Machine-learning estimates, not calculations

ML-estimated HSE06 gives a complex of the N vacancy and a vacancy on the N site in w-AlN a E_B (neutral) of 1.03 eV.
ML-estimated HSE06 predicts that a nearest-neighbor pair of a vacancy on the Zr site and N replacing an O atom in monoclinic ZrO2 in P21/c (remark: shallow levels aren't counted) has a charge transition level (-2/-3) below the conduction band minimum of 2.31 eV.
ML-HSE06 predicts that the hydrogen interstitial next to the vanadium interstitial in diamond cubic silicon has a complex binding energy for neutral pair from neutral constituents (energy released on pairing) of 2.19 eV.
ML-predicted HSE06 gives Mn(i) with charge 0 in 4H-SiC a diffusion barrier of 2.46 eV.